ML estimates for materials that may not exist (not first-principles results).

crystal & symmetry & system & method & E$_m$ [eV] \\
\hline
P1 Rh1 Sc1 & Pnma & Sc vacancy ($\mathrm{v_{Sc}}$) diffusion, path: the easiest & ML-r2SCAN on a learned potential's paths & 2.5 \\
C1 Pt1 Tb2 Yb2 & R$\bar{3}$m & Yb vacancy ($\mathrm{v_{Yb}}$) diffusion, path: the easiest & ML-r2SCAN+rVV10 on a learned potential's paths & 1.2 \\
LiCl·H2O & Cmcm & H migration by the vacancy mechanism, charge: 1, path: the easiest & ML-HSE06 on a learned potential's paths & 0.3 \\
C8H10MnN4O6 & P21/c & H migration by the vacancy mechanism, charge: 2, path: the easiest & ML-HSE06 on a learned potential's paths & 0.7 \\
As1 N3 O2 P1 Sc1 & P$\bar{1}$ & interstitial P diffusion, ion charge: 2, path: the easiest & ML-HSE06 on a learned potential's paths & 1.3 \\
Ge2 Ti1 & Fddd & interstitial Ge diffusion, path: the easiest & ML-r2SCAN on a learned potential's paths & 0.0 \\
NpOCl2 & Immm & O migration by the vacancy mechanism, charge: -2, path: the easiest & ML-HSE06 on a learned potential's paths & 0.9 \\
Cu1 O7 Y4 & C2/m & Y vacancy ($\mathrm{v_{Y}}$) diffusion, ion charge: 3, path: the easiest & ML-HSE06 on a learned potential's paths & 2.1 \\
Ni2 Rh1 & Immm & Ni vacancy ($\mathrm{v_{Ni}}$) diffusion, path: the easiest & ML-r2SCAN on a learned potential's paths & 1.1 \\
Mn2GaO4 & Imma & Mn migration by the vacancy mechanism, charge: 3, path: the easiest & ML-r2SCAN+U on a learned potential's paths & 0.7 \\
Bi1 O2 Zr2 & I4/mmm & O vacancy ($\mathrm{v_{O}}$) diffusion, path: the easiest & ML-r2SCAN on a learned potential's paths & 1.6 \\
Ca5Sn2As6 & Pbam & Ca migration by the interstitial mechanism, charge: 2, path: the easiest & ML-HSE06 on a learned potential's paths & 0.7 \\
H2 O3 Zr1 & P2$_1$/c & O vacancy ($\mathrm{v_{O}}$) diffusion, ion charge: -2, path: the easiest & ML-r2SCAN on a learned potential's paths & 0.7 \\
MoRh5Pt2 & Pbam & Rh migration by the vacancy mechanism, path: the easiest & ML-r2SCAN on a learned potential's paths & 1.8 \\
Al4Ge3O12 & C2/c & O migration by the interstitial mechanism, charge: 2, path: the easiest & ML-HSE06 on a learned potential's paths & 0.9 \\
Na2NiScF7 & Imm2 & Na migration by the vacancy mechanism, charge: 1, path: the easiest & ML-HSE06 on a learned potential's paths & 0.4 \\